Output of a DFT surrogate (not calculations)

We ran ML-r²SCAN with HSE06 band edges on the ErGa2/Si(001) interface (remark: this method failed a lab check; 4f levels left out) and found that its n-SBH is 0.18 eV.

When the IrSn2/AlGaAs2(001) interface is calculated with ML-r²SCAN with HSE06 band edges (remark: this method failed a lab check), the n-SBH is 1.02 eV.

We ran ML-r²SCAN with HSE06 band edges on the YSe/ZnS(110) interface (remark: this method failed a lab check) and found that its n-SBH is 1.05 eV.

When TiGa3 on ZnSe(110) is calculated with ML-r²SCAN with HSE06 band edges (remark: this method failed a lab check), the n-SBH is 0.83 eV.

We ran ML-r²SCAN with HSE06 band edges on the Sc3RuC4/Si(001) interface (remark: this method failed a lab check) and found that its n-SBH is 0.20 eV.

We ran ML-r²SCAN with HSE06 band edges on the Au3Zn/4H-SiC(0001) interface (remark: this method failed a lab check) and found that its n-SBH is 1.63 eV.

We ran ML-r²SCAN with HSE06 band edges on the Ni5Ga3/6H-SiC(0001) interface (remark: this method failed a lab check) and found that its n-SBH is 1.12 eV.

We ran ML-r²SCAN with HSE06 band edges on the ScSe/4H-SiC(0001) interface (remark: this method failed a lab check) and found that its n-SBH is 1.30 eV.

We ran ML-r²SCAN with HSE06 band edges on the Nb2AlC/CdZnTe2(001) interface (remark: this method failed a lab check) and found that its n-SBH is 0.63 eV.

When the VB2/Si(111) interface is calculated with ML-r²SCAN with HSE06 band edges (remark: this method failed a lab check), the n-SBH is 0.56 eV.

When the LaPd5/InP(110) interface is calculated with ML-r²SCAN with HSE06 band edges (remark: this method failed a lab check), the n-SBH is 0.35 eV.

When Sc3CoC4 on ZnTe(001) is calculated with ML-r²SCAN with HSE06 band edges (remark: this method failed a lab check), the n-SBH is 0.79 eV.

When the MoRh3/BAs(001) interface is calculated with ML-r²SCAN with HSE06 band edges (remark: this method failed a lab check), the n-SBH is 1.41 eV.

We ran ML-r²SCAN with HSE06 band edges on the Ta5Si3/GaN(000-1) interface (remark: this method failed a lab check) and found that its n-SBH is 0.51 eV.

When the ZrRh3/GaP(001) interface is calculated with ML-r²SCAN with HSE06 band edges (remark: this method failed a lab check), the n-SBH is 1.10 eV.

We ran ML-r²SCAN with HSE06 band edges on the ZrCu5/GaN(10-10) interface (remark: this method failed a lab check) and found that its n-SBH is 0.66 eV.

When the Pt2Sn3/AlN(10-10) interface is calculated with ML-r²SCAN with HSE06 band edges (remark: this method failed a lab check), the n-SBH is 3.00 eV.

When NbGa3 on Ga2AsSb(001) is calculated with ML-r²SCAN with HSE06 band edges (remark: this method failed a lab check), the n-SBH is 0.15 eV.

When Er5Si3 on Si(001), with segregated Sn is calculated with ML-r²SCAN with HSE06 band edges (remark: this method failed a lab check; 4f levels left out), the n-SBH is 0.23 eV.

We ran ML-r²SCAN with HSE06 band edges on PtPb4 on AlGaN2(0001) (remark: this method failed a lab check) and found that its n-SBH is 1.54 eV.

When PtCoO2 on AlGaN2(10-10) is calculated with ML-r²SCAN with HSE06 band edges (remark: this method failed a lab check), the n-SBH is 2.38 eV.

We ran ML-r²SCAN with HSE06 band edges on YZn on 3C-SiC(001) (remark: this method failed a lab check) and found that its n-SBH is 0.40 eV.

When the ScSi/β-Ga2O3(-201) interface is calculated with ML-r²SCAN with HSE06 band edges (remark: this method failed a lab check), the n-SBH is -0.26 eV.

We ran ML-r²SCAN with HSE06 band edges on the YPb3/GaN(0001) interface (remark: this method failed a lab check) and found that its n-SBH is 1.07 eV.

When the Ag3Sn/AlN(000-1) interface is calculated with ML-r²SCAN with HSE06 band edges (remark: this method failed a lab check), the n-SBH is 3.72 eV.

When the Sc2Pt/AlGaN2(000-1) interface is calculated with ML-r²SCAN with HSE06 band edges (remark: this method failed a lab check), the n-SBH is 1.59 eV.

We ran ML-r²SCAN with HSE06 band edges on TaNi2Ga on Si(110), with segregated Li (remark: this method failed a lab check) and found that its n-SBH is 0.39 eV.

We ran ML-r²SCAN with HSE06 band edges on Rh2Sn on ZnO(0001) (remark: this method failed a lab check) and found that its n-SBH is -0.04 eV.

We ran ML-r²SCAN with HSE06 band edges on the Pd/N-terminated diamond(001) interface (remark: this method failed a lab check) and found that its n-SBH is 3.28 eV.

When the V3B2/InP(001) interface is calculated with ML-r²SCAN with HSE06 band edges (remark: this method failed a lab check), the n-SBH is 0.37 eV.

We ran ML-r²SCAN with HSE06 band edges on HfB2 on GaN(0001) (remark: this method failed a lab check) and found that its n-SBH is 1.59 eV.

We ran ML-r²SCAN with HSE06 band edges on the NbB/4H-SiC(000-1) interface (remark: this method failed a lab check) and found that its n-SBH is 1.56 eV.